| Formula | Method | Remark | Result |
|---|---|---|---|
| amorphous Ge37Te51S12 | ML-hybrid DFT (HSE06) | a learned potential made the glass | predicted Eg excluding tail states 1.35 eV |
| amorphous 49.2Al2O3-41.3SiO2-9.5Y2O3 (mol%) | ML-DFT (r2SCAN) | a learned potential made the glass | predicted electronic band gap taking tail states into account 4.42 eV |
| amorphous Ta61Si39 oxide | ML-DFT (r2SCAN) | a learned potential made the glass | predicted electronic band gap taking tail states into account 3.87 eV |
| amorphous Si60Ti40 oxynitride with 32% N | ML-hybrid DFT (HSE06) | a learned potential made the glass | predicted electronic band gap taking tail states into account 2.98 eV |
| a-As27Ge11Te49S13 | ML-r2SCAN+D3 | a learned potential made the glass | predicted Eg excluding tail states 1.13 eV |
| amorphous 71SiO2-26.5La2O3-2.6Ta2O5 (mol%) | ML-DFT (r2SCAN) | a learned potential made the glass | predicted electronic band gap taking tail states into account 4.49 eV |
| a-As23Se41Te36 | ML-r2SCAN+D3 | a learned potential made the glass | predicted Eg excluding tail states 1.20 eV |
| amorphous 30.2Al2O3-28.6Y2O3-41.3SiO2 (mol%) | ML-hybrid DFT (HSE06) | a learned potential made the glass | predicted electronic band gap taking tail states into account 5.52 eV |
| amorphous 84.4GeO2-15.6Y2O3 (mol%) | ML-hybrid DFT (HSE06) | a learned potential made the glass | predicted electronic band gap taking tail states into account 4.75 eV |
| a-Se32Sb8S60 | ML-hybrid DFT (HSE06) | a learned potential made the glass | predicted Eg excluding tail states 2.39 eV |
| amorphous Ga57Mg25La18 oxide | ML-hybrid DFT (HSE06) | a learned potential made the glass | predicted electronic band gap taking tail states into account 4.53 eV |
| amorphous Al52Si48 oxynitride with 24% N | ML-DFT (r2SCAN) | a learned potential made the glass | predicted electronic band gap taking tail states into account 3.58 eV |
| a-Al0.56Si0.35Ti0.09O0.914N0.537 | ML-hybrid DFT (HSE06) | a learned potential made the glass | predicted electronic band gap taking tail states into account 3.29 eV |
| a-Ga28Si5Te53S14 | ML-hybrid DFT (HSE06) | a learned potential made the glass | predicted Eg excluding tail states 1.65 eV |
| amorphous Ge40As7S53 | ML-hybrid DFT (HSE06) | a learned potential made the glass | predicted Eg excluding tail states 2.32 eV |
| amorphous Sb49Al46Ta5 oxynitride with 14% N | ML-DFT (r2SCAN) | a learned potential made the glass | predicted electronic band gap taking tail states into account 2.57 eV |
| amorphous Sb19Ge6Te75 | ML-hybrid DFT (HSE06) | a learned potential made the glass | predicted Eg excluding tail states 1.12 eV |
| amorphous Si62Al30Sc8 oxide | ML-DFT (r2SCAN) | a learned potential made the glass | predicted electronic band gap taking tail states into account 4.41 eV |
| a-As16Se45S39 | ML-r2SCAN+D3 | a learned potential made the glass | predicted Eg excluding tail states 1.84 eV |
| amorphous Te24Sb11S65 | ML-r2SCAN+D3 | a learned potential made the glass | predicted Eg excluding tail states 1.30 eV |
| amorphous 32.6Al2O3-51.9SiO2-15.6Ta2O5 (mol%) | ML-hybrid DFT (HSE06) | a learned potential made the glass | predicted electronic band gap taking tail states into account 5.01 eV |
| amorphous As46Si16Se38 | ML-hybrid DFT (HSE06) | a learned potential made the glass | predicted Eg excluding tail states 2.18 eV |
| a-Ge11As14Se62Si13 | ML-r2SCAN+D3 | a learned potential made the glass | predicted Eg excluding tail states 1.91 eV |
| amorphous 34.2Ta2O5-65.8SiO2 (mol%) | ML-DFT (r2SCAN) | a learned potential made the glass | predicted electronic band gap taking tail states into account 3.96 eV |
| amorphous 86.5SiO2-9.4MgO-4.2La2O3 (mol%) | ML-hybrid DFT (HSE06) | a learned potential made the glass | predicted electronic band gap taking tail states into account 5.75 eV |
| a-Si31Sb6Se63 | ML-r2SCAN+D3 | a learned potential made the glass | predicted Eg excluding tail states 2.22 eV |
| amorphous Si15Sb10As8Te67 | ML-r2SCAN+D3 | a learned potential made the glass | predicted Eg excluding tail states 1.11 eV |
| amorphous 61SiO2-39TiO2 (mol%) | ML-DFT (r2SCAN) | a learned potential made the glass | predicted electronic band gap taking tail states into account 3.35 eV |
| a-As19Ge29Se45Te7 | ML-r2SCAN+D3 | a learned potential made the glass | predicted Eg excluding tail states 1.42 eV |
| amorphous 84.4GeO2-15.6Sc2O3 (mol%) | ML-DFT (r2SCAN) | a learned potential made the glass | predicted electronic band gap taking tail states into account 3.68 eV |
| a-Si0.92Y0.08O1.042N0.612 | ML-DFT (r2SCAN) | a learned potential made the glass | predicted electronic band gap taking tail states into account 3.52 eV |
| a-Ge35Al8Se57 | ML-hybrid DFT (HSE06) | a learned potential made the glass | predicted Eg excluding tail states 2.18 eV |